Output of a DFT surrogate for materials that may not exist.

Calculations on tetragonal Zn3Ru5Cu2 (space group P4/mmm) with ML-DFT-r2SCAN yield a J_s of 0.08 T.

Calculations on orthorhombic Zr4Cr3Fe3Ir2 (space group Amm2) with ML-DFT-r2SCAN yield a Ranganathan–Ostoja-Starzewski anisotropy index of 0.17.

With ML-DFT-PBEsol, we obtain for HfRh3Fe (space group Pm-3m) a V/N of 14 Å^3/atom.

With ML-r2SCAN shifted to the HSE06 gap, we obtain for monoclinic Ba4SrSeO8 (space group P21/m) an optical birefringence (λ → ∞) of 0.017.